formula & method & remark & unrelaxed W$_{ad}$ [J/m^2] \\
\hline
Al$_2$O$_3$/Au$_3$Nb interface & ML-DFT-r2SCAN & a learned potential made the glass & 0.67 \\
Al$_2$O$_3$/crystalline Mo$_3$Pd interface & ML-DFT-r2SCAN & a learned potential made the glass & 2.12 \\
Al$_2$O$_3$/largely disordered CrMg interface & ML-DFT-r2SCAN & a learned potential made the glass & 2.57 \\
Al$_2$O$_3$/Bi$_3$Nb interface & ML-DFT-r2SCAN & a learned potential made the glass & 0.19 \\
Al$_2$O$_3$/PdSb interface & ML-DFT-r2SCAN & a learned potential made the glass & 0.17 \\
ZrO$_2$/InIr interface & ML-DFT-r2SCAN & a learned potential made the glass & 0.80 \\
HfO$_2$/LuMo interface & ML-DFT-r2SCAN & a learned potential made the glass & 3.59 \\
SiO$_2$/Al$_3$Ru interface & ML-DFT-r2SCAN & a learned potential made the glass & 0.79 \\
Al3Mo on amorphous Al2O3 with 4.5 O/nm² between them & ML-DFT-r2SCAN & a learned potential made the glass & 2.17 \\
Al$_2$O$_3$/largely disordered Zr$_3$Tc interface, interfacial oxygen 2 nm⁻² & ML-DFT-r2SCAN & a learned potential made the glass & 3.54 \\
ZrO$_2$/PtSi$_3$ interface, interfacial oxygen 7 nm⁻² & ML-DFT-r2SCAN & a learned potential made the glass & 3.11 \\
crystalline Mo3PtC4 on amorphous ZrO2 with 7 O/nm² between them & ML-DFT-r2SCAN & a learned potential made the glass & 2.77 \\
HfO$_2$/largely disordered AgAl interface & ML-DFT-r2SCAN & a learned potential made the glass & 2.05 \\
Au3Ta on amorphous HfO2 with 2 O/nm² between them & ML-DFT-r2SCAN & a learned potential made the glass & 2.37 \\
crystalline Hf3Ti on amorphous Al2O3 & ML-DFT-r2SCAN & a learned potential made the glass & 4.18 \\
ZrO$_2$/CaTa interface & ML-DFT-r2SCAN & a learned potential made the glass & 3.24 \\
Al$_2$O$_3$/crystalline Mo$_3$YN$_4$ interface, interfacial oxygen 7 nm⁻² & ML-DFT-r2SCAN & a learned potential made the glass & 3.22 \\
Ru3Ti on amorphous Al2O3 & ML-DFT-r2SCAN & a learned potential made the glass & 2.26 \\
crystalline GaTa on amorphous HfO2 with 2 O/nm² between them & ML-DFT-r2SCAN & a learned potential made the glass & 2.94 \\
Al$_2$O$_3$/crystalline MoPbC$_2$ interface & ML-DFT-r2SCAN & a learned potential made the glass & 0.64 \\
HfSn on amorphous HfO2 & ML-DFT-r2SCAN & a learned potential made the glass & 1.85 \\
ZrO$_2$/largely disordered WTa interface & ML-DFT-r2SCAN & a learned potential made the glass & 3.78 \\
crystalline La3W on amorphous HfSiO4 with 2 O/nm² between them & ML-DFT-r2SCAN & a learned potential made the glass & 2.82 \\
Al$_2$O$_3$/RuTa interface, interfacial oxygen 2 nm⁻² & ML-DFT-r2SCAN & a learned potential made the glass & 2.66 \\